Throughout this document, values are a machine-learned model's estimates of what the named functional would produce, not calculations or measurements. Some random noise has been added.

For an interface between HfW₂ (relaxed from COD 1538989) and Si(110) containing substitutional germanium (remark: an idealized interface), the surrogate r²SCAN interfacial dopant segregation energy is 0.0 eV.
This section concerns an extra nitrogen atom between lattice sites placed at the VGe₂ (CrSi2 type)-on-Si(111) interface (remark: an idealized interface), whose interface segregation energy in surrogate r²SCAN is about -2.05 eV.
As for arsenic occupying one Si site at the buried interface of a-Al₂Ti₂O₇-covered Si(001) (remark: an idealized interface; a learned potential made the glass), the interface segregation energy with surrogate r²SCAN comes out at -0.8 eV.
The interface segregation energy (lowest-energy interface site minus semiconductor bulk site) obtained with surrogate r²SCAN for an interstitial nitrogen atom placed at the La₃Sn₇ (relaxed from COD 1563210)-on-SiGe(001) interface (remark: an idealized interface) is -2.3 eV.
If surrogate r²SCAN is used for an interstitial vanadium atom in the interfacial region of TiAl/Si(111) (remark: an idealized interface), the resulting interfacial dopant segregation energy is -2.2 eV.
The table lists the surrogate r²SCAN interfacial segregation energy for one boron atom in place of a host Si atom sitting between the CuTe film and the Si(001) surface (remark: an idealized interface) as about -0.98 eV.
Within the surrogate r²SCAN approximation, the solute segregation energy (energy with the dopant at its preferred interface site less that with it in the semiconductor) for the nitrogen interstitial in the interfacial region of Zr₃Si₂/Ge(111) (remark: an idealized interface) takes the value -3.4 eV.
Turning to a single platinum interstitial in the interfacial region of ZrSi₂/SiGe(110) (remark: an idealized interface), the surrogate r²SCAN energy of segregation (dopant at the optimal interface site minus dopant in the semiconductor) amounts to about -2.66 eV.
Next is the In/Ge(110) heterointerface hosting phosphorus substituting for Ge (remark: an idealized interface), where surrogate r²SCAN puts the segregation energy (dopant energy at the best interface site minus that inside the semiconductor) at about -0.9 eV.
The surrogate r²SCAN data give the best-site segregation energy for phosphorus on the Si sublattice at the interface of PdGa on Si(111) (remark: an idealized interface) as -0.6 eV.
The surrogate r²SCAN prediction for the segregation energy (dopant energy at the best interface site minus that inside the semiconductor) of an interstitial niobium atom sitting between the Yb (fcc) film and the Si(110) surface (remark: an idealized interface) is -1.4 eV.
Based on surrogate r²SCAN, the segregation energy (best interface site versus semiconductor bulk, negative values favour pile-up) for YAs (rock salt) on Si(001) with aluminum on a host lattice site at the interface (remark: an idealized interface) is estimated at about -1.04 eV.
Density functional theory with surrogate r²SCAN puts the bulk-to-interface segregation energy for the V₃Ge/Ge(110) heterointerface hosting interstitial chromium (remark: an idealized interface) at -3.7 eV.
Surrogate r²SCAN | a single nickel interstitial where Ca (fcc) meets SiGe(110) (remark: an idealized interface) | interface segregation energy | -1.3 eV
The predicted solute segregation energy (energy with the dopant at its preferred interface site less that with it in the semiconductor) for one beryllium atom in place of a host Si atom located at the Si(001)/Zr₂Cu boundary (remark: an idealized interface), using surrogate r²SCAN, is about -2.85 eV.
The predicted best-site segregation energy (interface minus semiconductor interior) for the boron interstitial at the buried interface of a-Y₀.₈Ta₀.₂O₁.₇-covered SiGe₃(001) (remark: an idealized interface; a learned potential made the glass), using surrogate r²SCAN, is -2.3 eV.
Within surrogate r²SCAN, the segregation energy per atom (most stable interface position minus a position inside the semiconductor) for one indium atom in place of a host Ge atom at the interface of Ge(110) with an overlayer of Ru (hcp) (remark: an idealized interface) comes to about -0.89 eV.
In the case of the TaS₂/Si(001) heterointerface hosting the germanium-on-Si substitution (remark: an idealized interface), the dopant segregation energy (positive if the dopant prefers the semiconductor interior to every interface site) from surrogate r²SCAN is -0.16 eV.
